# Predictions of a model fitted to DFT for known or invented materials (not simulated directly)

- InAs1−xPx (x = 0.8125)–In0.4375Al0.5625As0.1875Sb0.8125 heterointerface, (110) orientation, at the in-plane lattice constant of InAs0.8125Sb0.1875: ML-HSE06+SOC (remark: this method failed a lab check) ΔE_c (In0.4375Al0.5625As0.1875Sb0.8125 relative to InAs0.1875P0.8125) 1.04 eV
- amorphous Nb71Al29 oxide: ML-r2SCAN+rVV10 (remark: a learned potential made the glass) mass density ρ_m 4.04 g cm⁻³
- amorphous Zr62Hf31Sc7 oxide: ML-r2SCAN with HSE06's shift (remark: a learned potential made the glass; this method failed a lab check) estimated band gap energy by the Tauc method 5.16 eV
- In0.875Al0.125As0.5625P0.4375–HgxCd1−xS (x = 0.5625) heterointerface, (001) orientation, at the in-plane lattice constant of InP: ML-HSE06+SOC (remark: this method failed a lab check) ΔE_c (Hg0.5625Cd0.4375S relative to In0.875Al0.125As0.5625P0.4375) -0.64 eV
- rhenium(0001)/B-ended ditantalum boride (001) interface: ML-r2SCAN+rVV10 (remark: this method failed a lab check) work of separation 5.44 J/m^2
- ThTi (Pm-3m), (310) surface: ML-r²SCAN work function 3.23 eV
- Ba3Sr3Pt4O14 (R3, no. 146): ML-r²SCAN bulk modulus B 98 GPa
- PdAl31As16P16 (C2, no. 5): ML-r2SCAN+rVV10 bulk modulus B 84 GPa
- a-HfO2 with a BiTl metal gate: ML-r²SCAN (remark: a learned potential made the glass; this method failed a lab check) metal gate effective work function 4.10 eV
- SmTi2O3 (P-3m1, no. 164), (10-12)-oriented surface: ML-RPBE DFT-RPBE CO adsorption energy -1.69 eV
- TiPtCr (P63/mmc), (0001) surface: an ML model of the study of adsorption in HSE06 (starting from r2SCAN's structures) E_ads(S) from HSE06 -2.44 eV
- tin(110) grown on yttrium oxide (110): ML-r2SCAN+rVV10 (remark: this method failed a lab check) work of separation 0.89 J/m^2
- RuGeO3 (R-3, no. 148), (0001)-oriented surface: ML-r2SCAN+U E_surf 0.80 J/m^2
- glassy silicon-arsenic-tellurium (41 at.% Si, 6 at.% As and 53 at.% Te): ML-r²SCAN (remark: a learned potential made the glass) ε(0) 11.4
- amorphous B56Y44 oxide: ML-r2SCAN+rVV10 (remark: a learned potential made the glass) mass density ρ_m 3.85 g cm⁻³
- SmTl2 (Cmmm, no. 65): ML-r²SCAN (remark: 4f levels left out) estimated VBM–CBM gap 0.00 eV
- La3Pd2Al2 (Pbcm, no. 57): ML-r²SCAN formation enthalpy -0.72 eV per atom
- SrNi2Sb2 (I4/mmm), (110) surface: ML-r2SCAN+rVV10 work function 3.75 eV
- TaCd2Te3 homobilayer: ML-r2SCAN+rVV10 (remark: this method failed a lab check) work of separation 0.323 J/m^2
- Ca2Au3ZnSi4 (P-4m2, no. 115): ML-r²SCAN estimated VBM–CBM gap 0.00 eV
- Sn4TiNbRh4 (Cmmm, no. 65): ML-r²SCAN shear modulus μ 55 GPa
- P4/mmm CuAu(101) on P21212 Pd7Se4(010): ML-r2SCAN+rVV10 (remark: this method failed a lab check) work of separation 2.16 J/m^2
- U2AlC2 (I4/mmm, no. 139), (001)-oriented surface: an ML model of the study of adsorption in HSE06+D4 (starting from r2SCAN's structures) H* adsorption energy ΔE_ads (hybrid DFT, HSE06+D4) -0.56 eV
- C14H12FYO2 (P21): ML-HSE estimated VBM–CBM gap 4.02 eV
- glassy nickel-tantalum-hydrogen (41 at.% Ni, 11 at.% Ta and 48 at.% H, mass density 2.378 g cm⁻³): ML-r2SCAN+rVV10 (remark: a learned potential made the glass) energy of formation 0.07 eV per atom
- K2SeS2O6 (P-3): ML-HSE ε_inf 2.58
- glassy antimony-selenium-sulfur (33 at.% Sb, 43 at.% Se and 24 at.% S): ML-r2SCAN with HSE06's shift (remark: a learned potential made the glass; this method failed a lab check) estimated band gap energy by the Tauc method 1.35 eV
- LiMg8Ti8Rh3O30 (P1, no. 1), (10-1)-oriented surface: ML-r²SCAN adsorption energy of NH3 calculated with the r²SCAN functional -1.91 eV
- Si2ON2 (Imm2, no. 44), (010)-oriented surface: ML-r2SCAN+rVV10 IP 7.04 eV
- NaCaYMg3N4 (P3m1, no. 156): ML-r2SCAN+rVV10 shear modulus μ 74 GPa
- P-43m Cu3TaSe4(100) on Pbam Ca2SnO4(101): ML-r2SCAN+rVV10 (remark: this method failed a lab check) work of separation 0.90 J/m^2
- InCrSnO4 (Imma, no. 74), at 300 K: ML-r²SCAN phonon thermal conductivity of the isotopically pure crystal 12.6 W/mK